Surrogate-model predictions for possibly hypothetical materials

Within ML-r2SCAN with hybrid band edges, Y0.6Cu0.4O1.3 deposited on GaN (remark: a learned potential made the glass; this method failed a lab check) is found to have a band offset CBM(Y0.6Cu0.4O1.3) − CBM(GaN) of 0.8 eV.
Within ML-r2SCAN+rVV10, Bi8FeGa7Sb16 in No. 121 is found to have an estimated Eg of 0.0 eV.
Within ML-r2SCAN with HSE06's shift, amorphous Ga83La17 (remark: a learned potential made the glass; this method failed a lab check) is found to have an estimated Tauc band gap of 1.8 eV.
a (010)-oriented OScSr surface in No. 2 was studied in ML-DFT (r2SCAN), where its ΔE_ads(H2O) at the r²SCAN level equals -1.0 eV.
Fe2La7Se2 in No. 44 was studied in ML-DFT (r2SCAN), where its bulk modulus equals 41 GPa.
a (001)-oriented GeNbNdW2 surface in No. 107 was studied in ML-DFT (r2SCAN), where its surface energy per unit area equals 1.3 J m-2.
Al5As3Se3 in No. 4 was studied in ML-hybrid DFT (HSE06), where its estimated Eg equals 2.5 eV.
Within ML-r2SCAN+rVV10, AmClSe2Sn in No. 62 is found to have a formation energy of -1.4 eV/atom.
Within ML-DFT (r2SCAN), Ca3Fe5 in Cmcm (remark: without LO-TO splitting) is found to have a top zone-centre optical mode of 297 1/cm.
Within ML-r2SCAN+rVV10, amorphous Ag27S73 (remark: a learned potential made the glass) is found to have an elastic modulus (E) of 27 GPa.
Within ML-DFT (r2SCAN), InLa2O6Sc in No. 14 is found to have a formation energy of -3.3 eV/atom.
Within ML-r2SCAN, quasi-harmonic to first order, CaSc3Si4Au4 in Cm is found to have an αV/3 at 300 K (r2SCAN) of 12 ppm/°C.
Within ML-r2SCAN+rVV10 with HSE06 band edges, Pm-3n Nb3Ge(110) on F-43m InSb(110) (remark: this method failed a lab check) is found to have an Ec − EF at the interface of -0.1 eV.
Within ML-DFT (r2SCAN), a (0001)-oriented PdRh surface in No. 166 is found to have a ΔE_ads(CO) at the r²SCAN level of -1.7 eV.
Within ML-DFT (r2SCAN), Ta2Pt9Sb in P4/mmm is found to have a shear modulus μ of 62 GPa.
The (110) surface of Mg4Ni2Ge9Ir7Pt in P-4m2 was studied in ML-DFT (r2SCAN), where its surface energy per unit area equals 1.3 J m-2.
a (001)-oriented Bi4O11V2 surface in No. 13 was studied in ML-DFT (r2SCAN), where its IP equals 6.6 eV.
Within ML-r2SCAN+rVV10, a two-layer In2S5 slab (remark: this method failed a lab check) is found to have a separation work of 0.38 J m-2.
a (10-1)-oriented Ru2SiTa3W surface in No. 11 was studied in ML-r2SCAN+rVV10, where its WF equals 4.3 eV.
a TiAl(110)/GeF3(100) (Fm-3m) stack, fit 2 was studied in ML-r2SCAN+rVV10 with HSE06 band edges (remark: this method failed a lab check), where its Ec − EF at the interface equals 1.6 eV.
amorphous Zr–Hf–O–N (34.4 at.% Zr, 3.4 at.% Hf, 35.5 at.% O and 26.7 at.% N) was studied in ML-r2SCAN+rVV10 (remark: a learned potential made the glass), where its mass density ρm equals 6.0 g/cm3.
B4Ta3Ti in No. 25 was studied in ML-DFT (r2SCAN), where its formation energy equals -0.9 eV/atom.
Within ML-r2SCAN+rVV10, amorphous Ti12In8Se80 (remark: a learned potential made the glass) is found to have an elastic modulus (E) of 20 GPa.
Within ML-DFT (r2SCAN), In2VSe4 in C2/m is found to have an effective mass of a hole (m*h) of 2.2 m_0.